Estimates from a network trained on simulations for materials that may not exist:

Calculations on Ni2In3/β-Ga2O3(010) with ML-r²SCAN yield an interfacial energy γ of 1.55 J m-2.

With ML-r²SCAN, we obtain for tetragonal Y5Sn2Te5 (I4/mmm) a predicted energy band gap of 0.00 eV.

With ML-r²SCAN, we obtain for BaTa(PO4)2 (C2/m) (remark: without LO-TO splitting) a highest optical phonon frequency at Γ of 1192 cm^-1.

With ML-r²SCAN, we obtain for a-SiLaTiOx (Si:La:Ti = 64:22:14) (remark: a learned potential made the glass) a predicted electronic band gap taking tail states into account of 3.48 eV.

Calculations on ErAs/ZnO(10-10) with ML-r²SCAN yield an interfacial energy γ of -1.29 J m-2.

With ML-r2SCAN+rVV10 with HSE06 band edges, we obtain for the Ibam SiS2(010)/P-4m2 InGaP2(001) [zincblende (100)] heterointerface a VBO (SiS2 − InGaP2) of -2.54 eV.

With ML-r²SCAN, we obtain for the (001) surface of KGdCl4 (I41/a) a surface energy of 0.19 J m-2.

Calculations on Cd/amorphous ZrO2 with ML-r²SCAN (remark: a learned potential made the glass) yield a rigid work of separation of 0.42 J m-2.

Calculations on Si and Ta on each other's sites in TaAl9Si2 (P4/mmm) (charge: 0) with ML-r²SCAN yield a formation energy of a close antisite pair of 1.17 eV.

Calculations on Ca3In2S4 (P-3m1) with ML-HSE06+D3 yield a predicted energy band gap of 1.36 eV.

With ML-r2SCAN with HSE06 band edges, we obtain for AuIn2/Si(001), with interfacial Y (remark: this method failed a lab check) a Schottky barrier Φn of 0.44 eV.

Calculations on orthorhombic BaAgGe2 (Cmcm) with ML-r²SCAN yield a compression modulus of 55 GPa.